# Output of a DFT surrogate for materials that may not exist (not first-principles results)

ML-r2SCAN+rVV10 with HSE06 band edges run on tetragonal TiAl(110)/cubic InAs(110) stack (remark: this method failed a lab check) finished: Schottky barrier to the conduction band = -0.45 eV
ML-r2SCAN meta-GGA run on Li2PtAl (space group F-43m), neutral Pt-site vacancy, under platinum-rich conditions finished: formation energy = 3.00 eV
ML-r2SCAN meta-GGA run on rhombohedral YOCl finished: r2SCAN-calculated ε_inf = 3.41
ML-r2SCAN meta-GGA run on Co3NiCu6 (space group R3m) finished: unscreened plasma frequency = 6.12 eV
ML-HSE06 hybrid DFT run on AgNi2GaF8 (space group Cmmm) finished: estimated energy band gap = 3.35 eV
ML-r2SCAN meta-GGA run on Cu4O(O2) (space group P-6m2) finished: estimated energy band gap = 0.00 eV
ML-HSE06 hybrid DFT run on Cs4CdGe2O7 (space group P-1), (001) facet, from the bulk band edges finished: E_vac − E_VBM = 4.78 eV
ML-r2SCAN+rVV10 run on film of rhombohedral RbHoS2(0001) on trigonal BaMg2Sb2(0001) (remark: this method failed a lab check) finished: interface separation energy = 0.18 J/m²
ML-r2SCAN meta-GGA run on CsKGeF6 (space group P312) finished: conduction-band effective mass = 0.65 m_0
ML-r2SCAN meta-GGA run on Ca2Ir3InGa4 (space group P-4m2) finished: estimated energy band gap = 0.00 eV
ML-DFT (PBEsol) run on CsPd5AlS2 (space group P4/mmm) finished: shear elastic modulus = 26.9 GPa
ML-r2SCAN meta-GGA run on Rh2WBi9 (space group P4/mmm), (100) surface finished: surface energy γ = 0.42 J/m²
ML-r2SCAN+U+rVV10 run on CrO(SO4) (space group Pnma) finished: estimated energy band gap = 0.48 eV
ML-r2SCAN meta-GGA run on CoSiGeIr (space group Pm) finished: estimated energy band gap = 0.00 eV
an ML model of a calculation of effective masses (r2SCAN on HSE06+D3's structure, without spin-orbit coupling) run on Ca2Se3 (space group Pnma) finished: average effective mass of holes = 0.70 m_0
ML-r2SCAN+rVV10 with HSE06 band edges run on SnS (space group Pnma), Sn-site vacancy (remark: further charges may be stable) finished: acceptor ionization energy (0/−1) = 0.00 eV
ML-r2SCAN meta-GGA run on Fe3Mg12Au (space group P4/mmm) finished: estimated energy band gap = 0.00 eV
ML-HSE06 + SOC run on Si0.53125Ge0.40625Sn0.0625/Si0.34375Ge0.65625 on Si0.75Ge0.25(001) (remark: this method failed a lab check) finished: ΔE_c (second layer relative to the first layer) = 0.11 eV
ML-r2SCAN meta-GGA run on ScSbSi2As8Te6 (space group P-1) finished: shear elastic modulus = 8.7 GPa
ML-r2SCAN meta-GGA run on AgGa5Te8 (space group Cm), (11-1) facet finished: surface energy γ = 0.31 J/m²
ML-r2SCAN+U run on Ba2LaCu2CoO7 (space group Ima2) finished: effective hole mass = 0.65 m_0
ML-r2SCAN meta-GGA run on glassy Mg22.1Sc20.8Ti1.3O55.8 (remark: a learned potential made the glass) finished: estimated gap with tail states = 3.65 eV
ML-r2SCAN meta-GGA run on ordered TlGa0.5Al0.5S2 (space group I-4) finished: ε_s = 23.8
ML-r2SCAN+rVV10 with HSE06 band edges run on K4Ru2OCl10 (space group I4/mmm), P interstitial, at the allowed chemical potentials that minimize its formation energy (remark: further charges may be stable) finished: formation energy with the Fermi level at midgap = 3.16 eV